Approximate values from a learned model (not calculations):

- Nb7Pt in R-3m, #166: ML-DFT-r2SCAN reflectivity for light of wavelength 550 nm 65.8 %
- La2IrCu2 in C2/m, #12: ML-DFT-r2SCAN reflectivity for light of wavelength 550 nm 50.4 %
- LaSbPd6Au4Se6 in R-3: ML-DFT-r2SCAN reflectivity for light of wavelength 550 nm 44.3 %
- HfAl6Sn in P4/mmm, #123: ML-DFT-r2SCAN reflectivity for light of wavelength 550 nm 72.6 %
- Sc6MnZn5 in R3m, #160: ML-DFT-r2SCAN reflectivity for light of wavelength 550 nm 44.9 %
- SrRh2MgAg in P4/nmm: ML-DFT-r2SCAN reflectivity for light of wavelength 550 nm 54.6 %
- NbSe2S in P21/m, #11: ML-r2SCAN+rVV10 reflectivity for light of wavelength 550 nm 36.2 %
- Y9Sc6Ga5Si15 in Imm2: ML-DFT-r2SCAN reflectivity for light of wavelength 550 nm 49.2 %
- Ca2PdPt3Al4 in P-4m2, #115: ML-DFT-r2SCAN reflectivity for light of wavelength 550 nm 68.0 %
- MoNiPt in Imm2, #44: ML-DFT-r2SCAN reflectivity for light of wavelength 550 nm 63.0 %
- Bi5Pd7 in C2/m, #12: ML-r2SCAN+rVV10 reflectivity for light of wavelength 550 nm 60.3 %
- CaPtGe3 in Cmmm, #65: ML-DFT-r2SCAN reflectivity for light of wavelength 550 nm 45.4 %
- La4Y2NbGeSb4 in I4mm: ML-DFT-r2SCAN reflectivity for light of wavelength 550 nm 39.0 %
- Ca4InNb3O12 in Im-3m: ML-DFT-r2SCAN reflectivity for light of wavelength 550 nm 8.9 %
- Zr3RuNi2 in P4/mmm, #123: ML-DFT-r2SCAN reflectivity for light of wavelength 550 nm 46.6 %
- Y3Rh2PtSr3 in P-62m, #189: ML-DFT-r2SCAN reflectivity for light of wavelength 550 nm 49.1 %